Surrogate-model predictions

## film of Pmmn RuB₂(001) on P-4m2 AlGaAs₂(001) [zincblende (100)]
ML-estimated r²SCAN+rVV10 results
remark: this method failed a lab check: work of separation
work of separation W_sep: 2.1 J/m^2

## film of Fm-3m Li₂O(111) on C2/c LaNbO₄(010)
ML-estimated r²SCAN+rVV10 results
work of separation W_sep: 0.5 J/m^2

## film of I4/mcm V₅Si₃(100) on Fm-3m NaBr(100)
ML-estimated r²SCAN+rVV10 results
remark: this method failed a lab check: work of separation
work of separation W_sep: 0.7 J/m^2

## In(101) on Ti-ended Ti2AlN(0001) (211 MAX structure)
ML-estimated r²SCAN+rVV10 results
remark: this method has passed no lab check, and failed one on pairs that react
work of separation W_sep: 3.1 J/m^2

## film of P6/mmm NdGa₂(0001) on P6₃/mmc V₂AlC(0001)
ML-estimated r²SCAN+rVV10 results
work of separation W_sep: 3.6 J/m^2

## film of P-3m1 Sc₂C(0001) on I-42d SiO₂(101)
ML-estimated r²SCAN+rVV10 results
remark: this method failed a lab check: work of separation
work of separation W_sep: 3.1 J/m^2

## film of Im-3m Li(110) on I-42m Zr₃GeO₈(001)
ML-estimated r²SCAN+rVV10 results
remark: this method failed a lab check: work of separation
work of separation W_sep: 1.7 J/m^2

## film of P6₃/mmc Zr₂InN(0001) on C2/m Nb₆C₅(021)
ML-estimated r²SCAN+rVV10 results
work of separation W_sep: 3.8 J/m^2

## P42/n Hf3Ge(110) on R-3c LaAlO3(11-20)
ML-estimated r²SCAN+rVV10 results
remark: this method failed a lab check: work of separation
work of separation W_sep: 2.3 J/m^2

## film of Pnma Sb₂S₃(101) on Pa-3 SrN₂O₆(100)
ML-estimated r²SCAN+rVV10 results
work of separation W_sep: 0.2 J/m^2

## film of Pm-3m HfIr₃(100) on I4₁/a BaMoO₄(001)
ML-estimated r²SCAN+rVV10 results
remark: this method failed a lab check: work of separation
work of separation W_sep: 2 J/m^2

## I4/mmm In(101) on Fm-3m BaO(100)
ML-estimated r²SCAN+rVV10 results
remark: this method failed a lab check: work of separation
work of separation W_sep: 0.7 J/m^2

## film of R3m GeTe(11-20) on P2/c InNbO₄(110)
ML-estimated r²SCAN+rVV10 results
work of separation W_sep: 0.7 J/m^2

## Pmmn Ag3Sn(001) on I4/mcm Ta2Ni(110)
ML-estimated r²SCAN+rVV10 results
work of separation W_sep: 3.3 J/m^2

## Y(0001) coating on orthorhombic perovskite-type NaTaO₃(001)
ML-estimated r²SCAN+rVV10 results
remark: this method failed a lab check: a work of adhesion's change between two substrates
work of separation W_sep: 1.9 J/m^2

## Pm-3n Nb3Ge(100) on R-3m BaGeF6(10-10)
ML-estimated r²SCAN+rVV10 results
remark: this method failed a lab check: work of separation
work of separation W_sep: 1 J/m^2

## I4/m Ti5Se4(100) on P4132 Nb3Al2C(100)
ML-estimated r²SCAN+rVV10 results
work of separation W_sep: 1.7 J/m^2

## film of P6₃/mmc Hf₃Al₃C₅(0001) on Im-3m Cr(110)
ML-estimated r²SCAN+rVV10 results
work of separation W_sep: 2.7 J/m^2

## Al3Sc(111) on Ti2N(110) (anti-rutile structure)
ML-estimated r²SCAN+rVV10 results
remark: this method has passed no lab check, and failed one on pairs that react
work of separation W_sep: 3 J/m^2

## I-4 Zr3Te(110) on Fm-3m KF(100)
ML-estimated r²SCAN+rVV10 results
remark: this method failed a lab check: work of separation
work of separation W_sep: 0.6 J/m^2

## film of R-3m PdCoO₂(01-12) on I-42d CuGaS₂(110)
ML-estimated r²SCAN+rVV10 results
remark: this method failed a lab check: work of separation
work of separation W_sep: 0.9 J/m^2

## Cu3Au(111) on SrMoO3(110) (cubic perovskite structure)
ML-estimated r²SCAN+rVV10 results
remark: this method has passed no lab check, and failed one on pairs that react
work of separation W_sep: 1.4 J/m^2

## film of Fd-3m Ti₂C(110) on P-4m2 AlInAs₂(112) [zincblende (110)]
ML-estimated r²SCAN+rVV10 results
remark: this method failed a lab check: work of separation
work of separation W_sep: 3.4 J/m^2

## I4/mcm Ni2B(211) on Fm-3m MgS(100)
ML-estimated r²SCAN+rVV10 results
remark: this method failed a lab check: work of separation
work of separation W_sep: 1.2 J/m^2

## film of P6₃22 Ni₃N(0001) on P6₃/mmc Sm(0001)
ML-estimated r²SCAN+rVV10 results
work of separation W_sep: 3.9 J/m^2

## film of Fm-3m HfC(100) on Fm-3m GeTe(110)
ML-estimated r²SCAN+rVV10 results
remark: this method failed a lab check: work of separation
work of separation W_sep: 1 J/m^2

## R-3m PdCoO2(0001) on F-43m ZnS(111)A
ML-estimated r²SCAN+rVV10 results
remark: this method failed a lab check: work of separation
work of separation W_sep: 2.2 J/m^2

## film of P4₂/mnm Ti₂N(110) on I4/mmm WSi₂(001)
ML-estimated r²SCAN+rVV10 results
work of separation W_sep: 4.4 J/m^2

## film of P2₁3 ZrOS(110) on Pm-3m KTaO₃(110)
ML-estimated r²SCAN+rVV10 results
work of separation W_sep: 1.4 J/m^2

## film of Immm Ti₃B₄(001) on F-43m GaSb(110)
ML-estimated r²SCAN+rVV10 results
remark: this method failed a lab check: work of separation
work of separation W_sep: 2.1 J/m^2

## film of Pm-3m TiTc(111) on Cmcm TaB(001)
ML-estimated r²SCAN+rVV10 results
work of separation W_sep: 5.1 J/m^2

## film of Fm-3m Co₂MnSi(110) on P4₁32 Ta₃Al₂C(110)
ML-estimated r²SCAN+rVV10 results
work of separation W_sep: 3.8 J/m^2